Surrogate-model predictions (not simulated directly).

When SrZrxGe1−xO3 (x = 0.25)/K0.5Na0.5Ta0.25Nb0.75O3 on KTaO3(001) is calculated with an ML model of a dielectric-dependent hybrid+SOC (remark: this method failed a lab check), the Ev(SrZr0.25Ge0.75O3) - Ev(K0.5Na0.5Ta0.25Nb0.75O3) is 0.04 eV.
We ran an ML model of a dielectric-dependent hybrid+SOC on SrSnO3/BiScxLu1−xO3 (x = 0.5) on LaScO3(001) (remark: this method failed a lab check) and found that its Ev(SrSnO3) - Ev(BiSc0.5Lu0.5O3) is -1.51 eV.
When SrZr0.75Hf0.25O3/Ba0.5Sr0.5HfO3 on GdScO3(001) is calculated with an ML model of a dielectric-dependent hybrid+SOC (remark: this method failed a lab check), the Ev(SrZr0.75Hf0.25O3) - Ev(Ba0.5Sr0.5HfO3) is -0.01 eV.
When LaxBi1−xScO3 (x = 0.5)/LaScO3 on SrZrO3(001) is calculated with an ML model of a dielectric-dependent hybrid+SOC (remark: this method failed a lab check), the Ev(La0.5Bi0.5ScO3) - Ev(LaScO3) is 0.64 eV.
When β-Al0.25In0.5Ga1.25O3/β-AlGaO3 on β-Al1.5Ga0.5O3(010) is calculated with an ML model of a dielectric-dependent hybrid+SOC (remark: this method failed a lab check), the Ev(β-Al0.25In0.5Ga1.25O3) - Ev(β-AlGaO3) is 0.27 eV.
When β-AlInxGa1−xO3 (x = 0.25)/β-(AlxIn1−x)2O3 (x = 0.75) on β-Al0.75In0.5Ga0.75O3(−201) is calculated with an ML model of a dielectric-dependent hybrid+SOC (remark: this method failed a lab check), the Ev(β-AlIn0.25Ga0.75O3) - Ev(β-Al1.5In0.5O3) is 0.07 eV.
When Ba0.5Pb0.5Zr0.5Ge0.5O3/KNbO3 on KTa0.75Nb0.25O3(001) is calculated with an ML model of a dielectric-dependent hybrid+SOC (remark: this method failed a lab check), the Ev(Ba0.5Pb0.5Zr0.5Ge0.5O3) - Ev(KNbO3) is 0.52 eV.
When SrSnO3/BaSn0.5Ge0.5O3 on PbSnO3(001) is calculated with an ML model of a dielectric-dependent hybrid+SOC (remark: this method failed a lab check), the Ev(SrSnO3) - Ev(BaSn0.5Ge0.5O3) is -0.53 eV.
When NaTaO3/NaSbO3 on Ba0.5Pb0.5Sn0.5Ti0.5O3(001) is calculated with an ML model of a dielectric-dependent hybrid+SOC (remark: this method failed a lab check), the Ev(NaTaO3) - Ev(NaSbO3) is 0.41 eV.
When SrSnO3/SrHfO3 on SrTiO3(001) is calculated with an ML model of a dielectric-dependent hybrid+SOC (remark: this method failed a lab check), the Ev(SrSnO3) - Ev(SrHfO3) is -0.29 eV.
We ran an ML model of a dielectric-dependent hybrid+SOC on PbSnxTi1−xO3 (x = 0.5)/BaZrxTi1−xO3 (x = 0.5) on BaSnO3(001) (remark: this method failed a lab check) and found that its Ev(PbSn0.5Ti0.5O3) - Ev(BaZr0.5Ti0.5O3) is 0.72 eV.
When BaSnO3/KTaxNb1−xO3 (x = 0.25) on CaTiO3(001) is calculated with an ML model of a dielectric-dependent hybrid+SOC (remark: this method failed a lab check), the Ev(BaSnO3) - Ev(KTa0.25Nb0.75O3) is -0.35 eV.
We ran an ML model of a dielectric-dependent hybrid+SOC on CaHfxTi1−xO3 (x = 0.5)/KNbO3 on K0.5Ag0.5TaO3(001) (remark: this method failed a lab check) and found that its Ev(CaHf0.5Ti0.5O3) - Ev(KNbO3) is -0.27 eV.
We ran an ML model of a dielectric-dependent hybrid+SOC on CaxPb1−xHfO3 (x = 0.5)/BaxPb1−xHfO3 (x = 0.5) on KTa0.5Sb0.5O3(001) (remark: this method failed a lab check) and found that its Ev(Ca0.5Pb0.5HfO3) - Ev(Ba0.5Pb0.5HfO3) is 0.57 eV.
We ran an ML model of a dielectric-dependent hybrid+SOC on LaScO3/CaTiO3 on LaScO3(001) (remark: this method failed a lab check) and found that its Ev(LaScO3) - Ev(CaTiO3) is -0.24 eV.
We ran an ML model of a dielectric-dependent hybrid+SOC on PbSnxTi1−xO3 (x = 0.25)/KTaxNb1−xO3 (x = 0.5) on SrTiO3(001) (remark: this method failed a lab check) and found that its Ev(PbSn0.25Ti0.75O3) - Ev(KTa0.5Nb0.5O3) is 1.09 eV.
We ran an ML model of a dielectric-dependent hybrid+SOC on K0.5Na0.5Ta0.75Nb0.25O3/PbZrO3 on PrScO3(001) (remark: this method failed a lab check) and found that its Ev(K0.5Na0.5Ta0.75Nb0.25O3) - Ev(PbZrO3) is -0.83 eV.
We ran an ML model of a dielectric-dependent hybrid+SOC on LaAlO3/AgSbO3 on SrTiO3(001) (remark: this method failed a lab check) and found that its Ev(LaAlO3) - Ev(AgSbO3) is -0.64 eV.
When SrZrxTi1−xO3 (x = 0.5)/PbSnO3 on SrSnO3(001) is calculated with an ML model of a dielectric-dependent hybrid+SOC (remark: this method failed a lab check), the Ev(SrZr0.5Ti0.5O3) - Ev(PbSnO3) is -0.75 eV.
When β-Al0.5In0.25Ga1.25O3/β-(AlxGa1−x)2O3 (x = 0.75) on β-Ga2O3(010) is calculated with an ML model of a dielectric-dependent hybrid+SOC (remark: this method failed a lab check), the Ev(β-Al0.5In0.25Ga1.25O3) - Ev(β-Al1.5Ga0.5O3) is 0.23 eV.
When BaSnO3/KNbO3 on GdScO3(001) is calculated with an ML model of a dielectric-dependent hybrid+SOC (remark: this method failed a lab check), the Ev(BaSnO3) - Ev(KNbO3) is -0.53 eV.
We ran an ML model of a dielectric-dependent hybrid+SOC on KNbO3/PbHfO3 on NdScO3(001) (remark: this method failed a lab check) and found that its Ev(KNbO3) - Ev(PbHfO3) is -0.69 eV.
We ran an ML model of a dielectric-dependent hybrid+SOC on LaAlxSc1−xO3 (x = 0.5)/KNbxSb1−xO3 (x = 0.25) on KNb0.25Sb0.75O3(001) (remark: this method failed a lab check) and found that its Ev(LaAl0.5Sc0.5O3) - Ev(KNb0.25Sb0.75O3) is 0.46 eV.
When β-Al0.75Ga1.25O3/β-Al0.75In0.25GaO3 on β-Al1.5In0.5O3(001) is calculated with an ML model of a dielectric-dependent hybrid+SOC (remark: this method failed a lab check), the Ev(β-Al0.75Ga1.25O3) - Ev(β-Al0.75In0.25GaO3) is -0.01 eV.
When SrSnO3/BaZrxSn1−xO3 (x = 0.75) on PbSnO3(001) is calculated with an ML model of a dielectric-dependent hybrid+SOC (remark: this method failed a lab check), the Ev(SrSnO3) - Ev(BaZr0.75Sn0.25O3) is -0.13 eV.
When SrxPb1−xZrO3 (x = 0.5)/NaSbO3 on BiLuO3(001) is calculated with an ML model of a dielectric-dependent hybrid+SOC (remark: this method failed a lab check), the Ev(Sr0.5Pb0.5ZrO3) - Ev(NaSbO3) is 1.21 eV.
We ran an ML model of a dielectric-dependent hybrid+SOC on β-(AlxGa1−x)2O3 (x = 0.375)/β-AlxIn1−xGaO3 (x = 0.5) on β-In0.25Ga1.75O3(010) (remark: this method failed a lab check) and found that its Ev(β-Al0.75Ga1.25O3) - Ev(β-Al0.5In0.5GaO3) is -0.14 eV.
When BaxSr1−xHfO3 (x = 0.5)/YScO3 on YAlO3(001) is calculated with an ML model of a dielectric-dependent hybrid+SOC (remark: this method failed a lab check), the Ev(Ba0.5Sr0.5HfO3) - Ev(YScO3) is -0.43 eV.
We ran an ML model of a dielectric-dependent hybrid+SOC on β-(InxGa1−x)2O3 (x = 0.25)/β-AlInxGa1−xO3 (x = 0.25) on β-Ga2O3(−201) (remark: this method failed a lab check) and found that its Ev(β-In0.5Ga1.5O3) - Ev(β-AlIn0.25Ga0.75O3) is 0.39 eV.
When KTaxNb1−xO3 (x = 0.5)/BaxSr1−xZrO3 (x = 0.5) on PbHf0.25Sn0.75O3(001) is calculated with an ML model of a dielectric-dependent hybrid+SOC (remark: this method failed a lab check), the Ev(KTa0.5Nb0.5O3) - Ev(Ba0.5Sr0.5ZrO3) is 0.54 eV.
When β-AlxIn1−xGaO3 (x = 0.5)/β-(InxGa1−x)2O3 (x = 0.125) on β-Ga2O3(001) is calculated with an ML model of a dielectric-dependent hybrid+SOC (remark: this method failed a lab check), the Ev(β-Al0.5In0.5GaO3) - Ev(β-In0.25Ga1.75O3) is 0.21 eV.
We ran an ML model of a dielectric-dependent hybrid+SOC on Ca0.5Pb0.5Zr0.75Sn0.25O3/CaTiO3 on SrSnO3(001) (remark: this method failed a lab check) and found that its Ev(Ca0.5Pb0.5Zr0.75Sn0.25O3) - Ev(CaTiO3) is 0.77 eV.